Formula & Symmetry & Case & Method & Remark & Result \\
\hline
amorphous zinc silicon gallium indium oxide (Zn$_{0.45}$Si$_{0.28}$Ga$_{0.23}$In$_{0.04}$O$_{1.415}$) & - & - & ML-DFT (r2SCAN) & a learned potential made the glass & static dielectric constant 9.5 \\
cubic O$_7$Sm$_2$V$_2$ & Fd$\bar{3}$m, cubic & - & ML-r2SCAN+U & - & shear modulus 93 GPa \\
trigonal CaF$_6$InLi & P$\bar{3}$1c, trigonal & at 300 K & ML-DFT (r2SCAN) & - & isotopically pure lattice thermal conductivity 3.01 W/(m K) \\
rhombohedral Au$_6$GaZn$_8$ & R$\bar{3}$, rhombohedral & - & ML-DFT (r2SCAN) & - & estimated band gap 0.00 eV \\